Estimates for ideal, clean interfaces

{"formula": "hexagonal YCu5(10-10) grown on tetragonal Sn(110)", "xc": "surrogate r2SCAN+rVV10", "work of separation [J/m²]": 2.31}